Approximate values from a learned model for known or invented materials.

According to ML-r2SCAN+rVV10, BaBe₂(BO₃)F₃(213̄0) in P6₃22 has an E_vac − E_VBM of 6.79 eV.
According to ML-r2SCAN+rVV10, BeO(0001)B on Pd₇Se₂(101̄) (remark: this method failed a lab check) has a work of separation W_sep of 1.11 J m-2.
According to ML-r2SCAN, the O–Se exchange defect in Sc₂Se₂O in C2/m (charge: 0) has a formation energy of a close antisite pair of 1.89 eV.
At the ML-HSE06 level, C17H14CoN2O4 in P-1 shows an estimated E_gap of 3.10 eV.
At the ML-r2SCAN+rVV10 level, VN(100) on Cu(111) (remark: this method failed a lab check) shows a work of separation W_sep of 1.83 J m-2.
At the ML-r2SCAN+rVV10 with HSE06 band edges level, a TaTe₂(201̄)/TiO₂(101) (I4₁/amd) Schottky contact (remark: this method failed a lab check) shows a barrier height ΦBn of 0.40 eV.
According to ML-r2SCAN, melt-quenched amorphous cobalt-iron-silicon-boron (40 at.% Co, 27 at.% Fe, 19 at.% Si and 14 at.% B) (remark: a learned potential made the glass) has a ΔE_form of -0.09 eV atom⁻¹.
According to ML-r2SCAN, the Al(Ga) alloy at 800 K has an intergranular segregation free energy of -0.24 eV.
At the ML-r2SCAN with HSE06's shift level, glassy Mg/Al-doped HfO₂ (8 cation % Mg and 3 cation % Al) (remark: a learned potential made the glass; this method failed a lab check) shows an estimated optical band gap (Tauc) of 5.52 eV.
At the ML-r2SCAN+rVV10 with HSE06 band edges level, a Sm-on-Sr substitution (SmSr) in Sr₂ZnBiP in P2₁/m (remark: further charges may be stable; 4f levels left out) shows a (+/0) donor level above the valence band of 0.75 eV.
At the ML-r2SCAN level, ErPt₂ on top of ZnSe(001) shows an areal energy density of the interface of 0.09 J m-2.
At the ML-r2SCAN+rVV10 level, Ga8As7P in F-43m shows an isotropic average of the lattice thermal conductivity tensor at room temperature without isotopic disorder (phonon Boltzmann equation, r2SCAN meta-GGA) of 39 W/m-K.
At the ML-r2SCAN+rVV10 level, Cd₂RuBr₆(110) in Pnnm shows an E_vac − E_VBM of 5.54 eV.
At the ML-r2SCAN level, LuTiInO₂ in R3̄m shows an estimated E_gap of 0.00 eV.
At the ML-r2SCAN with hybrid band edges level, the a-Nd₀.₆Hf₀.₄O₁.₇/single-layer WSe₂ interface (remark: a learned potential made the glass; this method failed a lab check; 4f levels left out) shows a CBO (Nd₀.₆Hf₀.₄O₁.₇ − WSe₂) of 2.68 eV.
According to ML-HSE06, the O self-interstitial (Oᵢ) in Gd₂TaO₅ in C2/m (remark: further charges may be stable) has a (+/0) donor level above the valence band of 0.22 eV.
According to ML-HSE06 + spin-orbit coupling, In0.9375Ga0.0625As0.5625P0.4375/Zn0.125Cd0.875S0.625Se0.375 on InAs(001) (remark: this method failed a lab check) has a CBO (Zn₀.₁₂₅Cd₀.₈₇₅S₀.₆₂₅Se₀.₃₇₅ − In₀.₉₃₇₅Ga₀.₀₆₂₅As₀.₅₆₂₅P₀.₄₃₇₅) of 0.22 eV.
At the ML model of a learned potential level, amorphous As66La15Al9Mg10 oxide shows a density ρ of 4.03 g/cm3.
According to ML-r2SCAN+rVV10, Cs₂MgSiTe₄(001) in I4̄2m has an E_vac − E_VBM of 3.20 eV.
According to ML-r2SCAN+U, Mn6W2O9 in P-1 (remark: without LO-TO splitting) has a top zone-centre optical mode of 647 cm-1.
At the ML-r2SCAN+rVV10 level, the rutile-structured SnO₂(110)/Ta(110) interface (remark: this method failed a lab check) shows a work of separation W_sep of 3.52 J m-2.
At the ML-r2SCAN level, Ag₂AuSbS₄(110) in Pmn2₁ shows an E_vac − E_VBM of 5.66 eV.
At the ML-r2SCAN+rVV10 with HSE06 band edges level, single-layer PbI₂ in contact with ZrSiSe (remark: this method failed a lab check) shows a barrier height ΦBn of 0.70 eV.
According to ML-r2SCAN+U, CrP₅O₁₅ in Fmmm (absolute temperature 300 K) has a κ_lat without phonon-isotope scattering of 2.03 W/m-K.
At the ML-r2SCAN with HSE06 band edges level, NbNi3 on 4H-SiC(000-1) (remark: this method failed a lab check) shows a barrier height ΦBn of 1.34 eV.
At the ML-r2SCAN+rVV10 level, single-layer SnSe₂ in contact with Zn(101̄0) shows an unrelaxed W_sep of 0.64 J m-2.
At the ML-r2SCAN+rVV10 level, SrSn₃S₄ in Pm shows a bulk modulus of 40.8 GPa.
According to ML-r2SCAN, largely disordered Ba₃Ca on an a-Al₂O₃ substrate, interfacial oxygen 2 nm⁻² (remark: a learned potential made the glass) has a rigid work of separation of 2.75 J m-2.
At the ML-r2SCAN level, C₈H₁₁Cl₂O₂PPd(112) in P1̄ shows an E_vac − E_VBM of 6.24 eV.
At the ML-r2SCAN with HSE06's shift level, amorphous Si56B40K4 oxide (remark: a learned potential made the glass; this method failed a lab check) shows an estimated optical band gap (Tauc) of 8.02 eV.
At the ML-r2SCAN level, V₂GeO₃ in P1 shows an estimated E_gap of 0.00 eV.
According to ML-r2SCAN, ReIrAl₃(101) in I4₁/amd has a vacuum work function of 4.36 eV.